Estimated by a model fitted to DFT

At the ML-estimated r2SCAN+rVV10 level, P4/mmm MnGa(001) deposited on Fm-3m Al(111) shows a work of separation of 3.3 J/m2.

According to ML-estimated r2SCAN+rVV10, C2/m As2Te3(001) on R3m Sb2TeSe2(0001) has a work of separation of 0.3 J/m2.

At the ML-estimated r2SCAN+rVV10 level, a La(111)/B-terminated MgB2(0001) stack (remark: this method has passed no lab check, and failed one on pairs that react) shows a work of separation of 4.4 J/m2.

At the ML-estimated r2SCAN+rVV10 level, Cmc2_1 Zn2PN3(100) deposited on Pnna BiTaO4(010) shows a work of separation of 1.1 J/m2.

According to ML-estimated r2SCAN+rVV10, Fm-3m Pd(111) on Im-3m Ir3Ge7(110) has a work of separation of 3.5 J/m2.

According to ML-estimated r2SCAN+rVV10, P4_2/mnm CrO2(100) deposited on Pm-3m ZrIr3(100) has a work of separation of 2.9 J/m2.

At the ML-estimated r2SCAN+rVV10 level, a Ru(0001)/ReB2(11−20) stack (remark: this method has passed no lab check, and failed one on pairs that react) shows a work of separation of 5.5 J/m2.

At the ML-estimated r2SCAN+rVV10 level, Sc(0001) on SiO2(111) (α-cristobalite structure) (remark: this method failed a lab check: a work of adhesion's change between two substrates) shows a work of separation of 2.2 J/m2.

At the ML-estimated r2SCAN+rVV10 level, Ag(001) on Mo2N(101) (anti-anatase structure) (remark: this method has passed no lab check, and failed one on pairs that react) shows a work of separation of 2.1 J/m2.

At the ML-estimated r2SCAN+rVV10 level, Pm-3m TiTc(100) deposited on F-43m ThNiSn(100) (remark: this method failed a lab check: work of separation) shows a work of separation of 3.2 J/m2.

According to ML-estimated r2SCAN+rVV10, Fm-3m AcH2(111) deposited on Fm-3m Ag(100) has a work of separation of 1.6 J/m2.

According to ML-estimated r2SCAN+rVV10, P212121 KAs(001) on F-43m ScPdSb(110) has a work of separation of 0.8 J/m2.

According to ML-estimated r2SCAN+rVV10, Fd-3m PrPt2(100) deposited on Fm-3m Al(100) has a work of separation of 3.5 J/m2.

At the ML-estimated r2SCAN+rVV10 level, Pm-3m PrMg(110) deposited on P6_3/mmc La(0001) shows a work of separation of 1.7 J/m2.

At the ML-estimated r2SCAN+rVV10 level, P6_3/mmc Ti(0001) deposited on Pbam Ru5Si3(010) shows a work of separation of 5.5 J/m2.

At the ML-estimated r2SCAN+rVV10 level, P6_3/mmc Cd(10-11) deposited on I-42d AgInSe2(101) (remark: this method failed a lab check: work of separation) shows a work of separation of 0.9 J/m2.